Machine-learning estimates, not calculations

When the 1NN complex of substitutional B on the In site with a single Ge atom replacing In in crystalline InGaZnO4, with Ga and Zn ordered in rows is calculated with ML-HSE06, the binding energy, neutral complex from neutral partners is 0.16 eV. When a complex of the vanadium interstitial and a Sn atom occupying a Ga lattice site in zinc blende GaP (F-43m, no. 216) is calculated with surrogate HSE06 hybrid DFT, the pairing energy (positive means attraction) for neutral defects is 0.32 eV. We ran ML-HSE06 on the Hf_Al-La_Al complex in θ-Al2O3 and found that its binding energy (positive if they attract) (Fermi level at the valence band's top) is -0.34 eV. We ran ML-HSE06 on the Ag_Al-Sc_Al pair in zinc-blende AlAs (F-43m) and found that its energy released by the reaction Ag_Al(-2) + Sc_Al(0) → Ag_Al–Sc_Al(-2) is 0.05 eV. We ran ML-estimated HSE06 on the nearest-neighbour pair of a single Ge atom replacing C and interstitial Mn in diamond and found that its binding energy (attraction positive) for Ge_C(0) + Mn_i(-1) → Ge_C–Mn_i(-1) is 0.74 eV. When a Na_La substitution paired with strontium on the lanthanum site in A-La2O3 is calculated with surrogate HSE06, the binding energy in the neutral charge state is -0.1 eV. We ran ML-predicted HSE06 on the Cd_Zn-O_i complex in zinc-blende ZnS (F-43m) and found that its fixed-charge binding energy (q = +1) is 0.16 eV. When the nearest-neighbour pair of W at a site normally held by In and a single Mo atom replacing In in bixbyite In2O3 is calculated with ML-estimated HSE06, the complex binding energy with E_F at mid-gap is -2.19 eV. We ran estimated HSE06 on a nearest-neighbor pair of Mg on the Ge site and F on the O site in quartz-type GeO2 and found that its binding energy (positive if they attract) (Fermi level at the conduction band's bottom) is 0.38 eV. We ran ML-HSE06 on tin in place of one molybdenum atom next to substitutional strontium on the molybdenum sublattice in bulk 2H-MoS2 and found that its pair binding energy for a Fermi level at the conduction band's bottom is -1.13 eV. We ran ML-predicted HSE06 on a Be atom occupying a Zn site paired with a H interstitial in wurtzite ZnO (P63mc) and found that its pair binding energy for a Fermi level at the valence band's top is 0.29 eV. When Y substituting for Hf with substitutional Se on the O site as its nearest neighbour in o-HfO2 (Pca21) is calculated with surrogate HSE06, the binding energy for Se_O(+4) + Y_Hf(-1) → Se_O–Y_Hf(+3) is 0.96 eV. When C substituting for O beside Ba replacing a Zr atom in monoclinic ZrO2 (P21/c) is calculated with estimated HSE06, the energy released by the reaction Ba_Zr(-2) + C_O(+4) → Ba_Zr–C_O(+2) is 3.06 eV. We ran ML-predicted HSE06 on C on O's site next to Y on Ti's site in anatase TiO2 (I41/amd) and found that its defect-pair binding energy for C_O(-1) + Y_Ti(-1) → C_O–Y_Ti(-2) is -0.34 eV. We ran estimated HSE06 on Mg on W's site next to interstitial K in bulk 2H-WSe2 and found that its binding energy (positive if they attract) (Fermi level at the conduction band's bottom) is 1.25 eV. When Zn on Sn's site next to interstitial F in rutile SnO2 (P42/mnm) is calculated with ML-predicted HSE06, the fixed-charge binding energy for Zn_Sn(-1) + F_i(-1) → Zn_Sn–F_i(-2) is 0.38 eV. We ran ML-HSE06 on Hf substituting for Ga in the first coordination shell of one N atom in place of a host As atom in zinc-blende GaAs (F-43m) and found that its complex binding energy, Hf_Ga(+1) + N_As(0) + e⁻ → Hf_Ga–N_As(0) is 0.42 eV. When the Na_Mg-Cu_i complex in MgO (Fm-3m) is calculated with ML-estimated HSE06, the binding energy (positive if they attract) (Na_Mg(-1) + Cu_i(-1) → Na_Mg–Cu_i(-2)) is -0.12 eV. We ran ML-HSE06 on phosphorus on the oxygen site next to interstitial oxygen in beta-Ga2O3 and found that its neutral complex dissociation energy is 1.61 eV. When W substituting for Hf with the S-on-O substitution as its nearest neighbour in hafnon (HfSiO4) is calculated with ML-HSE06, the defect-pair binding energy for S_O(0) + W_Hf(-1) → S_O–W_Hf(-1) is 1.08 eV. When hafnium on the boron site beside a Ga_B substitution in cubic BAs (F-43m) is calculated with ML-predicted HSE06, the complex binding energy with E_F at mid-gap is -0.06 eV. When an extra F atom between lattice sites paired with interstitial Cl at nearest-neighbour distance in CaF2 (Fm-3m) is calculated with ML-HSE06, the pair binding energy at total charge -2 is -0.04 eV. We ran estimated HSE06 on Ge on Si's site next to Zn on Si's site in beta-Si3N4 and found that its binding energy (positive if they attract) (Ge_Si(0) + Zn_Si(-2) → Ge_Si–Zn_Si(-2)) is -0.05 eV. When substitutional Ca on the Al sublattice next to Se substituting for N in w-AlN is calculated with ML-HSE06, the pair binding energy for a Fermi level at the conduction band's bottom is 0.32 eV.